Calculated results with some random noise added

Compound	Symmetry	System	Method	Remark	Result
zinc-blende BN	-	Si replacing a B atom	approximate HSE06	-	transition level for +1/-1 relative to the VBM 6.21 eV
baddeleyite (ZrO2)	-	Cl on O's site next to interstitial O	approximate HSE06	Cl_O–O_i(+3) has rearranged away from the named sites	association energy for Cl_O(+1) + O_i(+2) → Cl_O–O_i(+3) 0.43 eV
InGaZnO4	P2/m	In vacancy directly beside Hf substituting for In, an ordered alloy	approximate HSE06	Hf_In–v_In can rearrange into a lower defect	energy gain upon Hf_In(+1) + v_In(-3) → Hf_In–v_In(-2) 1.93 eV
diamond-cubic Ge	Fd-3m	In_Ge-Sb_Ge pair	approximate HSE06	-	binding energy of the 0 complex 0.44 eV
Sc2O3	-	diffusing Zr interstitials carrying total charge +2, bixbyite	approximate r2SCAN	-	migration barrier (in all three dimensions) 1.38 eV
zinc-blende GaAs	F-43m	N on As's site next to Sn on Ga's site	approximate HSE06	-	transition level above valence band (0/-1) 0.86 eV
quartz-type GeO2	-	vacancy of Ge next to interstitial H	approximate HSE06	v_Ge–H_i(+1) can rearrange into a lower defect; v_Ge–H_i can rearrange into a lower defect; v_Ge can rearrange into a lower defect	binding energy (attraction positive) for v_Ge(0) + H_i(+1) → v_Ge–H_i(+1) 1.55 eV
β-Si3N4	-	complex of the P_Si substitutional defect and C substituting for Si at nearest-neighbour separation	approximate HSE06	-	binding energy of the 0 complex 2.01 eV
ferroelectric orthorhombic HfO2	-	Sr on Hf's site next to Y on Hf's site	approximate HSE06	the host may rearrange around Sr_Hf–Y_Hf(+1); the host may rearrange around Sr_Hf(+1)	pair binding energy at total charge +1 0.49 eV
θ-Al2O3	-	Ga_Al-V_O pair	approximate HSE06	-	binding energy with pair and constituents neutral 1.72 eV
cubic Y2O3	-	1NN complex of the O_i defect with the O_i defect	approximate HSE06	-	0/-2 charge-state transition energy above the VBM 1.85 eV
α-quartz SiO2	-	nearest-neighbor pair of Hf at a Si site and C replacing a Si atom	approximate HSE06	C_Si–Hf_Si can rearrange into a lower defect	binding energy associated with C_Si(+1) + Hf_Si(0) → C_Si–Hf_Si(+1) 0.87 eV
silicon	-	complex of an interstitial C atom and one Au atom in place of a host Si atom at nearest-neighbour separation	approximate HSE06	Au_Si–C_i can rearrange into a lower defect	binding energy (positive if they attract) (Au_Si(0) + C_i(0) → Au_Si–C_i(0)) 1.93 eV
BeO	-	Mo interstitial, q = +2, wurtzite, unpaired electrons: 2	approximate r2SCAN	-	rate-limiting migration barrier (within the (0 0 1) plane) 1.43 eV
alpha-GaN	-	Si in place of one Ga atom paired with a F interstitial	approximate HSE06	Si_Ga–F_i(+2) can rearrange into a lower defect; F_i can rearrange into a lower defect	binding energy (positive if they attract) (Fermi level at the valence band's top) -0.58 eV
CaF2	Fm-3m	Na_Ca substitution next to Y replacing a Ca atom	approximate HSE06	-	E_B (neutral) 8.02 eV
β-Ga2O3	-	Ca occupying one Ga site adjacent to a vacant O site	approximate HSE06	-	ε(+2/+1) above the valence band maximum 0.13 eV
bulk 2H-MoS2	-	C on S's site next to Ti on Mo's site	approximate HSE06	-	binding energy (positive if they attract) (Fermi level at the valence band's top) 0.04 eV
Cu2O	Pn-3m	Cu vacancy next to a V_O vacancy	approximate HSE06	-	binding energy (positive if they attract) (v_Cu(-1) + v_O(0) → v_Cu–v_O(-1)) -0.06 eV
2H-WSe2	P63/mmc	Ta substituting for W directly beside a single N atom replacing Se	approximate HSE06	-	binding energy of the -1 complex 0 eV
hexagonal La2O3	-	first-neighbour pair formed by F at a site normally held by O and Sr occupying one La site	approximate HSE06	-	ε(+1/0) measured down from the conduction band edge 4.8 eV
bixbyite In2O3	-	Zr_In-O_i pair	approximate HSE06	-	reaction energy gain for Zr_In(+1) + O_i(-2) → Zr_In–O_i(-1) 1.74 eV
BAs	-	Si on interstitial sites in the +2 charge state, zinc-blende	approximate r2SCAN	In r2SCAN a form with the displaced host atom further from the guest, or the host further rearranged, lies up to 0.8 eV below the lowest compact form	migration barrier (in all three dimensions) 1.82 eV
diamond	-	P on C's site next to P on C's site	approximate HSE06	P_C–P_C(0) has rearranged away from the named sites; the host may rearrange around P_C–P_C(0)	neutral complex dissociation energy 1.47 eV